formula & symmetry & theory & rms Fermi velocity [×10⁵ m/s] \\
\hline
La5V7CoSn7 & P4/m & ML-r2SCAN meta-GGA & 1.7 \\
monoclinic Sc8RuGa2 & C2/m & ML-r2SCAN meta-GGA & 1.8 \\
monoclinic IrSnSb & P21/c & ML-r2SCAN meta-GGA & 4.8 \\
tetragonal Be4V7Mo7Ru14Au3 & I4/mcm & ML-r2SCAN meta-GGA & 3.2 \\